Estimates, from a fitted model

# ML-estimated isotropic shear modulus [GPa]
Ba0.33Sr0.67LiF3 43
CsH3Fe2S2O10 21
SrNd2Zn2O6 64
MoC 240
TbCo8Ge3 70
Sc5GaAs 46
MgCdSnRuO6 62
Ru(FeB)2 120
Mg0.86Mn0.14O2H2 35
Ta0.92As0.99P0.01 100
cubic PrTiV (Im-3m) 23
CaFe(CO3)2 41
Ti6SiPbC4 120
Sr0.9Ca0.1Ge6 33
Sr3In2F12 31
Rb3Eu2Mg3F15 27
As1.9P0.1O3 14
Nd2Sn2S7 33
Ta6SiC4N 160
Pr0.6Yb0.4LuO3 75
Ho0.96Cr2.04 35
Al0.2Ga0.8C0.98 80
tetragonal SrCuSn (P4/nmm) 27
Pd2In 40
Y3Si2I5O6 20
Gd3H15Mo 35
Ba3MnZnO6 50
Be0.9Zn0.1O 120
SnInSe 16
MnMo2C 110
BaNiB14 150
orthorhombic CsTbBeSe3 (Cmcm) 17